Estimates, from a fitted model

# ML-estimated energy gap [eV]; ML-estimated shear modulus [gigapascals]; ML-estimated total thermal conductivity [W/(m K)]; ML-estimated electronic dielectric constant
CsK₂BiBr₆: 2.71, 6.5, 0.32, 3.43
ZrCu₄Se₄: 1.38, 26.0, 1.1, 8.4
tetragonal NaZn₂CrS₄ [I-42m, tetragonal]: 1.90, 25.3, 1.9, 5.8
BeGeP2: 1.83, 67, 56, 9.3
CdLaFO₂: 4.13, 42.5, 2.7, 3.75
Li₂AgPSe₄: 2.15, 12.1, 0.73, 5.7
Cd0.9991V0.0009Te: 1.50, 13.9, 5.1, 7.3
SiNiTe₃: 0.38, 17.6, 1.8, 13.6
ScFeO₂: 2.37, 59, 7.0, 4.57
Na2SrGeO4: 4.78, 34.4, 2.7, 2.82
monoclinic KNdGeS₄ [P2₁, monoclinic]: 3.16, 14.7, 1.2, 4.89
AgBiSnSe₃: 0.52, 16.4, 0.37, 17.5
C₃H₅N₂.₉₅Cl₀.₀₅O₄: 4.58, 8.2, 2.6, 2.62
Ca₂GaO₆Sb: 4.42, 90, 3.9, 3.71
LaMoN₃: 1.08, 74, 7.6, 11.9
LiSbSe₁.₂S₀.₈: 1.02, 15.4, 1.2, 10.7
Ca₁.₈₄La₀.₁₆FeSbO₆: 2.27, 82, 3.8, 4.30
ZnSm2MnO6: 2.15, 69, 2.2, 5.1
Al3BaLaO7 [Cmm2]: 6.05, 50, 2.0, 3.12
Be₆P₇: 1.38, 82, 13, 10.5
Na₂Ni₀.₀₄Hg₀.₉₆GeO₄: 2.75, 21.2, 2.2, 3.08
AgScTe₂: 0.79, 20.5, 1.0, 11.2
KSnP: 1.06, 18.5, 2.5, 7.8
Cs₄PbF₆: 5.56, 8.8, 0.43, 2.41
CsPbBr₀.₃₈Cl₂.₆₂: 2.85, 8.6, 0.38, 3.74
BaLa₂Te₄: 1.48, 20.5, 0.9, 8.3
SrMnSiS₄: 3.29, 22.5, 1.6, 4.85
Li₅RhSe₄: 1.45, 19.9, 2.0, 6.2
FeTePd₀.₇₅Pt₀.₂₅O₆: 1.56, 77, 7.6, 6.1
PbLi₂SiSe₄: 1.98, 16.5, 0.9, 7.7
CuTa₀.₉P₀.₁N₂: 1.64, 73, 6.0, 11.2
SiRe₀.₀₀₁Se₁.₉₉₉: 1.71, 7.3, 4.9, 4.90